Estimates for ideal, clean interfaces

* Pm-3m Sc3InN(100) on P42/mnm SnO2(100): ML-estimated r2SCAN+rVV10 (remark: this method failed a lab check: work of separation) work of separation W_sep 4.8 J/m^2